# Predictions of a model fitted to DFT for known or invented materials

Calculations on a C substitutional on O (C_O) in boron orthophosphate (space group #82) with ML-r²SCAN with HSE06 band edges (remark: further charges may be stable) yield a transition level above valence band (0/-1) of 5.63 eV.

Calculations on HgSb2F12 (space group P-1) with ML-r²SCAN and r²SCAN+rVV10 yield a static permittivity of 5.72.

With ML-r²SCAN, we obtain for Ge2InRh5Y2 (space group #127) a bulk modulus of 157 GPa.

With ML-HSE06, we obtain for the (21-30) surface of lanthanum indium oxide (space group #185) (from the bulk band edges) an ionization potential of 6.23 eV.

Calculations on LaSe on 4H-SiC(000-1) with ML-r²SCAN yield an interface energy of 2.01 J/m².

Calculations on Al migration by the interstitial mechanism in LaDyAlInO6 (space group Pmn21) (charge: 2, path: the easiest) with ML-HSE06 on a learned potential's paths yield a migration barrier of 1.18 eV.

With ML-r²SCAN+rVV10, we obtain for monolayer GaTe on CoSi2(111) a unrelaxed work of separation of 0.33 J/m².

With ML-r²SCAN+rVV10, we obtain for amorphous germanium-arsenic-tellurium (15 at.% Ge, 48 at.% As and 37 at.% Te) (remark: a learned potential made the glass) a Young's modulus of 23.5 GPa.

With ML-r²SCAN, quasi-harmonic to first order, we obtain for CuPdSr (space group #74) a mean linear thermal expansion at 300 K by r2SCAN of 17.0 10⁻⁶/K.

Calculations on MgMn10V6CuP6O48 (space group P1) with ML-r²SCAN+U yield an energy of formation of -2.22 eV per atom.

Calculations on a single molybdenum impurity atom in elemental tin (space group #141) with ML-r²SCAN yield a heat of solution from its element of 2.18 eV.

With ML-r²SCAN+rVV10, we obtain for monolayer WSe2 on Cu(100) a unrelaxed work of separation of 0.86 J/m².

Calculations on CsTl3SnPb3Se6 (space group R-3m) with ML-r²SCAN and r²SCAN+rVV10 yield a static permittivity of 92.

Calculations on amorphous P71Li29 oxide with ML-r²SCAN with HSE06's shift (remark: a learned potential made the glass; this method failed a lab check) yield a predicted Tauc gap of 7.45 eV.

Calculations on Nb5GaIn2 (space group I4/mcm) with ML-r²SCAN yield a plasma frequency of 2.71 eV.

With ML-r²SCANh, we obtain for Li15NaO48Ta16 (space group #2) a predicted band gap of 4.70 eV.

With ML-r²SCAN, quasi-harmonic to first order, we obtain for CdHg6S8Zn (space group #4) a mean linear thermal expansion at 300 K by r2SCAN of 5.3 10⁻⁶/K.

With ML-r²SCAN+rVV10, we obtain for Ca4Mg6N15Nb5 (space group #156) a predicted band gap of 0.50 eV.

Calculations on CdSe(0001) covered by Cr3Si with ML-r²SCAN yield an interface energy of 1.68 J/m².

With ML-r²SCAN+rVV10, we obtain for amorphous germanium-antimony-selenium (45 at.% Ge, 10 at.% Sb and 45 at.% Se) (remark: a learned potential made the glass) a formation energy of -0.08 eV/atom.

With ML-r²SCAN, we obtain for MnNa3S3Te (space group #13) a plasma frequency of 1.00 eV.

With ML-r²SCAN with HSE06's shift, we obtain for amorphous Ag52Sb7Te41 (remark: a learned potential made the glass; this method failed a lab check) a predicted Tauc gap of 0.87 eV.

Calculations on EuMgGa3 (space group I4mm) with ML-r²SCAN yield a shear modulus of 34.8 GPa.

Calculations on the (11-20) surface of Ag3CrF6 (space group #167) with ML-r²SCAN yield an adsorption energy of CO by r2SCAN of -0.81 eV.

With ML-r²SCAN with HSE06 band edges, we obtain for 4H-SiC(000-1) covered by Ti5Sn3 (remark: this method failed a lab check) an electron barrier of 1.17 eV.

Calculations on the Cu(111)/single-layer SnS junction with ML-r²SCAN+rVV10 with HSE06 band edges (remark: this method failed a lab check) yield an electron barrier of 0.90 eV.

With ML-r²SCAN, we obtain for amorphous Pb7Si88Te5 (remark: a learned potential made the glass) a static dielectric constant of 16.5.

Calculations on amorphous La16Se46S38 with ML-r²SCAN+rVV10 (remark: a learned potential made the glass) yield a formation energy of -0.52 eV/atom.

With ML-r²SCAN+rVV10 with HSE06 band edges, we obtain for Ni(111) on Bi2O3(010) (bismite structure) an electron barrier of 1.27 eV.

With ML-r²SCAN, we obtain for C20H18F8I2N4O2 (space group #2) (remark: without LO-TO splitting) a top optical phonon of 3171 cm⁻¹.

With ML-DD-RSH-CAM, we obtain for an As substitutional on S (As_S) in aluminium thiophosphate (space group #112) (remark: further charges may be stable) a transition level above valence band (0/-1) of 2.87 eV.

With ML-r²SCAN, we obtain for MgWO4·H2O (space group #62) a mean electron mass of 5.0 electron masses.